Surrogate-model predictions

crystal, space group, system, functional, remark, result
4H-SiC, -, Sc substituting for Si adjacent to In on the C sublattice, ML-predicted HSE06, -, binding energy for In_C(-1) + Sc_Si(-1) → In_C–Sc_Si(-2) -0.5 eV
"Hf0.5Zr0.5O2 in hafnia's polar orthorhombic form, with Hf and Zr in alternate (001) planes", -, Cd on Hf's site next to Zn on Zr's site, ML-predicted HSE06, shallow levels aren't counted, transition level above valence band (-2/-3) 1.7 eV
α-Al2O3, R-3c, Sn on Al's site next to Sn on Al's site, estimated HSE06, -, binding energy for all-neutral constituents 1.2 eV
α-quartz SiO2, P3221, nearest-neighbor pair of a silicon vacancy and nitrogen on the oxygen site, ML-HSE06, shallow levels aren't counted, transition level above valence band (-3/-5) 7.15 eV
wurtzite AlN, -, La on Al's site next to S on N's site, ML-estimated HSE06, -, binding energy (positive if they attract) (between neutral defects) 0.23 eV
monoclinic HfO2, -, P on O's site next to interstitial Na, estimated HSE06, shallow levels aren't counted, +2/0 thermodynamic level (from VBM) 2.26 eV
wurtzite GaN, -, In at a Ga site paired with a N vacancy, ML-estimated HSE06, -, binding energy evaluated at the conduction band's bottom 0.75 eV
diamond cubic silicon, -, complex of substitutional Ge and an interstitial vanadium atom, ML-estimated HSE, -, "complex binding energy (n-type limit, E_F = E_c, positive means attraction) 0.03 eV"